crystal  symmetry  method  result
triclinic C10H9AgF3N3O3S  P-1  ML-r²SCAN+rVV10 shifted to the HSE06 gap  ideal solar conversion efficiency of a 0.5 micron thick PV cell without phonon-assisted absorption 0.1 %
monoclinic HfFeBi2O6  P21/c  ML-r²SCAN+U  Debye temperature from the mean phonon frequency 516 K
cubic carbon (100)/rhombohedral cesium oxide (0001) heterojunction  -  ML-r²SCAN+rVV10 with HSE06 band edges  conduction band step from Cs2O to C 1.25 eV
Ge5H6Se2O5  P-1  ML-r²SCAN+rVV10  energy spacing of the two uppermost valence bands 0.160 eV